Machine-learning estimates for materials that may not exist (not simulated directly).

ML-DFT (r2SCAN) run on melt-quenched amorphous SiMgON (34.9 at.% Si, 2.6 at.% Mg, 42.5 at.% O and 20 at.% N) (remark: a learned potential made the glass) finished: predicted gap with tail states = 3.68 eV